# Surrogate-model predictions for materials that may not exist (not first-principles results)

* Hf₂Mn (space group P6₃/mmc): ML-r2SCAN shear modulus 56 GPa
* LuHf7O16 (space group P21/m): ML-r2SCAN plasma frequency 0.93 eV